Machine-learning estimates, not calculations

formula	method	remark	work of separation [J/m^2]
orthorhombic Ru5Si3(100) on a hexagonal rhenium(0001) substrate	surrogate r2SCAN+rVV10	-	5.05
aluminum(001) on molybdenum diboride (10−14)	surrogate r2SCAN+rVV10	this method has passed no lab check, and failed one on pairs that react	2.86
cubic YbIn(100) on an orthorhombic gadolinium orthogallate (001) substrate	surrogate r2SCAN+rVV10	this method failed a lab check: work of separation	1.59
cubic PtIn2(110) on a cubic ZrW2(110) substrate	surrogate r2SCAN+rVV10	-	3.41
hexagonal magnesium(0001) on a cubic nickel(111) substrate	surrogate r2SCAN+rVV10	-	2.93
hexagonal zirconium diboride (10-11) on a rhombohedral PtTe(0001) substrate	surrogate r2SCAN+rVV10	-	1.34
hexagonal zinc(0001) on a rhombohedral NaTmS2(10-14) substrate	surrogate r2SCAN+rVV10	this method failed a lab check: work of separation	0.77
cubic Ti3InN(100) on a hexagonal vanadium aluminum carbide (10-10) substrate	surrogate r2SCAN+rVV10	-	2.7
Pd(001) on Ga2O3(010) (β-gallia structure)	surrogate r2SCAN+rVV10	this method failed a lab check: a work of adhesion's change between two substrates	1.84
rhombohedral PdCoO2(01-12) on an orthorhombic Sr3P4(010) substrate	surrogate r2SCAN+rVV10	this method failed a lab check: work of separation	1.31
tetragonal Ba3In2O6(001) on a hexagonal SrAgP(10-10) substrate	surrogate r2SCAN+rVV10	-	0.84
hexagonal SrCuAs(10-10) on a rhombohedral NaRhO2(10-14) substrate	surrogate r2SCAN+rVV10	-	0.79
I41/amd Mo2N(101) on P-3m1 CaI2(0001)	surrogate r2SCAN+rVV10	this method failed a lab check: work of separation	0.42
P63/mmc LiO(11-20) on I4mm BaSrTi2O6(100) [perovskite (110)]	surrogate r2SCAN+rVV10	-	1.85
tin selenide (100) (Pnma) on a trigonal hafnium disulfide (0001) substrate	surrogate r2SCAN+rVV10	-	0.34
cubic NdZn(111) on a cubic PrMg2(111) substrate	surrogate r2SCAN+rVV10	-	2.1